# Estimates from a network trained on simulations for real and hypothetical materials (not first-principles results)

AsBrF2 [Pca21]
functional: ML-DFT-r2SCAN
net magnetization: 0.00 μ_B/atom

Ag2Sr3Ge2 [C2/m, monoclinic]
functional: ML-r2SCAN+rVV10
interband ε2 at 1 eV: 14

LaCo12Al6 [R-3m]
functional: ML-DFT-r2SCAN
spin polarization at the Fermi level: -30 %

MoInHf2 [P63/mmc, hexagonal], neutral missing Mo atom, Mo-rich conditions
functional: ML-DFT-r2SCAN
defect formation energy (no ionic relaxation): 2.5 eV

Mn2Ac3LiO9 [P-3m1, trigonal]
functional: ML-r2SCAN+U
c-axis hole effective mass: 2.9 m_0

interface of Hg0.125Mg0.875S0.75Te0.25 with InAsSb (Sb fraction 0.25), strained to GaSb (001)
functional: ML-HSE06 + spin-orbit coupling
estimated band gap Eg of the first layer: 2.2 eV

NaLiSrMgF6 [P21]
functional: ML-DFT-HSE06
net magnetization: 0.00 μ_B/atom

R3m MoS2(0001) on top of F-43m AlSb(110)
functional: ML-r2SCAN+rVV10
interface dipole potential step ΔV: 0.3 eV